Estimated by a model fitted to DFT

ML-estimated r2SCAN+rVV10 predicts that P63/mmc Dy(10-10) covered by P63/mmc Tl(10-10) has a work of separation per unit area of 2.17 J/m².

ML-estimated r2SCAN+rVV10 gives P-4m2 AlInAs2(112) [zincblende (110)] on P4/nmm LaCuOSe(102) a work of separation per unit area of 0.86 J/m².

ML-estimated r2SCAN+rVV10 predicts that I4/mcm Hf2Si(001) covered by Fm-3m Au(100) has a work of separation per unit area of 4.48 J/m².

ML-estimated r2SCAN+rVV10 predicts that P63/mmc AgCoO2(0001) covered by P-3m1 TiTe2(0001) (remark: this method failed a lab check: work of separation) has a work of separation per unit area of 1.23 J/m².

ML-estimated r2SCAN+rVV10 predicts that I4/m Nb4N5(001) on I4/mmm Ba2PbO4(001) (remark: this method failed a lab check: work of separation) has a work of separation per unit area of 2.29 J/m².

ML-estimated r2SCAN+rVV10 predicts that Pnma Nb2C(100) covered by I4/mmm NbPd3(001) has a work of separation per unit area of 4.11 J/m².

ML-estimated r2SCAN+rVV10 gives P63mc CdSe(11-20) covered by P4/mmm TlAlF4(001) a work of separation per unit area of 0.31 J/m².

ML-estimated r2SCAN+rVV10 gives Pm-3m FeRh(111) covered by P63/mcm Y5Si3(0001) a work of separation per unit area of 3.29 J/m².

ML-estimated r2SCAN+rVV10 gives F-43m BP(110) covered by Fm-3m NbC(100) (remark: this method failed a lab check: work of separation) a work of separation per unit area of 1.3 J/m².

ML-estimated r2SCAN+rVV10 gives Pnma Sr2Sn(001) covered by Fm-3m La(100) (remark: this method failed a lab check: work of separation) a work of separation per unit area of 1.08 J/m².

ML-estimated r2SCAN+rVV10 predicts that Nb2O5(110) (B-type pentoxide structure) covered by Y(0001) (remark: this method failed a lab check: a work of adhesion's change between two substrates) has an interface separation energy of 3.59 J/m².

ML-estimated r2SCAN+rVV10 predicts that P63/mmc La(0001) on R-3 BaSnF6(11-20) (remark: this method failed a lab check: work of separation) has a work of separation per unit area of 3.41 J/m².

ML-estimated r2SCAN+rVV10 predicts that RuB2(210) (ruthenium diboride structure) covered by CuZn(110) (remark: this method has passed no lab check, and failed one on pairs that react) has an interface separation energy of 2.94 J/m².

ML-estimated r2SCAN+rVV10 gives I4mm Pb2ZrTiO6(100) [perovskite (110)] covered by Pm-3m ScPt(110) (remark: this method failed a lab check: work of separation) a work of separation per unit area of 2.52 J/m².

ML-estimated r2SCAN+rVV10 gives P4/nmm SmSF(001) covered by P4/nmm InBi(001) (remark: this method failed a lab check: work of separation) a work of separation per unit area of 0.25 J/m².

ML-estimated r2SCAN+rVV10 predicts that Fm-3m Co(100) on Fm-3m Pt(100) has a work of separation per unit area of 5 J/m².

ML-estimated r2SCAN+rVV10 gives Fm-3m Au(110) on Pm-3m KMgF3(110) (remark: this method failed a lab check: work of separation) a work of separation per unit area of 0.48 J/m².

ML-estimated r2SCAN+rVV10 predicts that Pna21 CdP2(010) covered by I4/m Nb5Se4(100) (remark: this method failed a lab check: work of separation) has a work of separation per unit area of 0.98 J/m².

ML-estimated r2SCAN+rVV10 predicts that VN(001) (rock salt structure) covered by Na(110) (remark: this method has passed no lab check, and failed one on pairs that react) has an interface separation energy of 0.91 J/m².

ML-estimated r2SCAN+rVV10 gives Fd-3m Ge(100) covered by R-3m Bi(0001) (remark: this method failed a lab check: work of separation) a work of separation per unit area of 0.74 J/m².

ML-estimated r2SCAN+rVV10 predicts that NbC(001) (rock salt structure) covered by Pt3Sn(111) (remark: this method has passed no lab check, and failed one on pairs that react) has an interface separation energy of 2.22 J/m².

ML-estimated r2SCAN+rVV10 gives Fm-3m CaS(100) covered by P-62m SrAs(10-10) a work of separation per unit area of 0.75 J/m².

ML-estimated r2SCAN+rVV10 predicts that I-42d ZnSnAs2(100) covered by Fm-3m YP(100) (remark: this method failed a lab check: work of separation) has a work of separation per unit area of 1.14 J/m².

ML-estimated r2SCAN+rVV10 predicts that I4/mcm Cr5B3(101) covered by Pnnm NiSb2(010) has a work of separation per unit area of 2.68 J/m².